Estimated by a model fitted to DFT

I4/mcm Ta2Ni(110) on I4/mcm Fe2B(211) by ML-estimated r2SCAN+rVV10 => W_sep 4.93 J m⁻²
Co (100) [Fm-3m] on Rh2P (100) [Fm-3m] by ML-estimated r2SCAN+rVV10 => W_sep 4.42 J m⁻²
P63/mmc Zr(10-11) on P63/mmc Ru(0001) by ML-estimated r2SCAN+rVV10 => W_sep 4.95 J m⁻²
Ti5Si3 (10-11) [P63/mcm] on CaMg2Sb2 (10-11) [P-3m1] by ML-estimated r2SCAN+rVV10 (remark: this method failed a lab check: work of separation) => W_sep 1.52 J m⁻²
Ca3SiO (001) [Pnma] on SiC2N4 (110) [Pn-3m] by ML-estimated r2SCAN+rVV10 => W_sep 1.26 J m⁻²
Bi3Se4 (0001) [R-3m] on VNi3 (101) [I4/mmm] by ML-estimated r2SCAN+rVV10 => W_sep 2.91 J m⁻²
HfO2 (101) [P42/nmc] on La2O2Se (0001) [P-3m1] by ML-estimated r2SCAN+rVV10 => W_sep 1.64 J m⁻²
TaO2 (101) [P42/mnm] on NbN (10-10) [P-6m2] by ML-estimated r2SCAN+rVV10 => W_sep 2.64 J m⁻²
Li (110) [Im-3m] on W (100) [Im-3m] by ML-estimated r2SCAN+rVV10 => W_sep 2.27 J m⁻²
Fm-3m VH2(111) on I41/amd TiO2(101) by ML-estimated r2SCAN+rVV10 (remark: this method failed a lab check: work of separation) => W_sep 0.93 J m⁻²
W (110)–OsB2 (110) interface by ML-estimated r2SCAN+rVV10 (remark: this method has passed no lab check, and failed one on pairs that react) => W_sep 5.23 J m⁻²
Pnma TiSi(001) on C2/m Nb2Se(001) by ML-estimated r2SCAN+rVV10 => W_sep 1.58 J m⁻²